1. tetragonal B3 Nb1 O12 Sb2 [I41/amd, #141]: ML-r2SCAN modulus of elasticity in shear 144 GPa
2. rhombohedral Co2 Mg2 Sn1 [R3m, #160]: ML-r2SCAN modulus of elasticity in shear 47.0 GPa
3. rhombohedral Ca3 Cd2 In5 Mg1 Pb2 [R32, #155]: ML-r2SCAN modulus of elasticity in shear 16.8 GPa
4. tetragonal Ba1 In1 P1 Ru1 [P4/nmm, #129]: ML-PBEsol modulus of elasticity in shear 26.3 GPa
5. orthorhombic S1 Si1 Te1 [Pna21, #33]: ML-r²SCAN+rVV10 modulus of elasticity in shear 15.0 GPa
6. cubic O21 Sr7 Ta6 [Im-3, #204]: ML-r2SCAN modulus of elasticity in shear 82 GPa
7. orthorhombic O3 Sc1 Tl1 [Pnma, #62]: ML-r2SCAN modulus of elasticity in shear 67 GPa
8. orthorhombic Ga1 Sc2 Y1 [Cmcm, #63]: ML-r2SCAN modulus of elasticity in shear 37.3 GPa